Rough figures, taken from calculations and perturbed at random

[approximate HSE06] Hf0.5Zr0.5O2 in hafnia's polar orthorhombic form, with Hf and Zr in alternate (001) planes, V_O vacancy: CBM-referenced depth of ε(+2/+1) = 1.46 eV
[approximate HSE06] monoclinic HfO2, Lu on Hf's site next to S on O's site (remark: the host may rearrange around Lu_Hf–S_O(+5); Lu_Hf–S_O(+5) may not be converged; a level of Lu_Hf–S_O may be missing): transition level below conduction band (+5/+3) = 4.5 eV